Values estimated by a neural network for known or invented materials.

crystal & space group & theory & electron–LO-phonon coupling constant α$_{e}$ \\
\hline
SeH$_{4}$Al(CO$_{3}$)(OH)$_{2}$ & #62 & ML-r2SCAN+rVV10 and r2SCAN & 6.2 \\
Mg$_{2}$CaBa$_{3}$F$_{12}$ & #15 & ML-r²SCAN & 4.8 \\
In$_{2}$Mg$_{3}$S$_{6}$ & #146 & ML-r2SCAN+rVV10 and r2SCAN & 0.99 \\
Ca3Al3TeAsN4 & Pnnm & ML-r²SCAN & 1.21 \\